Estimates, from a fitted model

Table. ML-estimated coefficient of linear thermal expansion [10⁻⁶/K].
BiCuF5 16.2
Ge2RuSe 10.8
Ni0.9Cr0.1 12.8
monoclinic ErLa3O10Sr4 (Cm, #8) 11.4
BaBe10.4Al2.6 10.7
Ba0.46Sr0.54MoO4 12.2
AlAu6F31Sr3Ti 22.0
Be2N3Ta 6.4